Q: What does ML-r²SCAN+rVV10 give for a cubic ZnS(100)/tetragonal Ba2ZnN2(110) stack (remark: this method failed a lab check)?
A: The work of separation per unit area is 1.2 J/m².